Estimated by a model fitted to DFT

compound  space group  system  theory  remark  result
Y2O3  Ia-3  migration of interstitial tungsten, bixbyite, charge +1  estimated r2SCAN  -  rate-limiting migration barrier 1.62 eV
bulk hexagonal BN  -  Nb replacing a B atom beside Mn at a B site  ML-predicted HSE06  shallow levels aren't counted  E(+1/0) − E_VBM 2.8 eV
In2O3  -  +1 state of the Mn interstitial, bixbyite  surrogate r2SCAN  -  migration energy 0.83 eV
wurtzite AlN  P63mc  Sb_Al substitutional defect with the Ca-on-Al substitution as its nearest neighbour  ML-estimated HSE06  -  reaction energy gain for Ca_Al(0) + Sb_Al(+2) → Ca_Al–Sb_Al(+2) 0.32 eV
zinc-blende GaAs  -  Al_Ga-Sc_Ga complex  ML-predicted HSE06  -  binding energy evaluated at mid-gap -0.01 eV
tetragonal SrTiO3  -  interstitial Cl atom paired with Al at a site normally held by Ti at nearest-neighbour distance  ML-HSE06  shallow levels aren't counted  ε(-1/-2) above the valence band maximum 2.73 eV
polar orthorhombic HfO2  -  Zr substituting for Hf with substitutional Fe on the Hf site as its nearest neighbour  surrogate HSE06  -  defect-pair binding energy for Fe_Hf(0) + Zr_Hf(0) → Fe_Hf–Zr_Hf(0) 0.03 eV
InGaZnO4  P2/m  substitutional O on the Ga site in the first coordination shell of Be substituting for In, an ordered alloy  ML-predicted HSE06  -  binding energy with the Fermi level at mid-gap 0.73 eV
3C-SiC  F-43m  S_Si substitutional defect next to the Fe_i defect  ML-predicted HSE06  -  binding energy evaluated at the conduction band's bottom 1.18 eV
zinc-blende ZnTe  -  Nb substituting Zn and migrating via a Zn vacancy with charge +1  ML-HSE06  -  kinetic barrier to long-range diffusion 1.61 eV
wurtzite GaN  -  Cl at a site normally held by N and the B_Ga substitutional defect side by side  ML-estimated HSE06  shallow levels aren't counted  position of the +2/0 level above the VBM 2.94 eV
silicon  -  complex of Lu replacing a Si atom and a Ni_i interstitial  estimated HSE06  -  binding energy (positive if they attract) (Lu_Si(-1) + Ni_i(0) → Lu_Si–Ni_i(-1)) 0.2 eV
alpha-Al2O3  R-3c  Ca_Al-Li_Al complex  ML-estimated HSE06  -  binding energy (attraction positive) for Ca_Al(+1) + Li_Al(+1) → Ca_Al–Li_Al(+2) 1.16 eV
zinc-blende InP  -  Se_P-Ni_i pair  surrogate HSE06  -  reaction energy gain for Se_P(+1) + Ni_i(0) → Se_P–Ni_i(+1) 0.01 eV
zinc-blende GaP  -  nearest-neighbour configuration of the Si-on-P substitution and Zr at a site normally held by Ga  ML-estimated HSE06  -  binding energy of the complex formed via Si_P(-1) + Zr_Ga(+1) → Si_P–Zr_Ga(0) 0.52 eV
Si3N4  P63/m  migration of interstitial Zn, β-phase, charge +2  ML-estimated r2SCAN  -  migration barrier 0.03 eV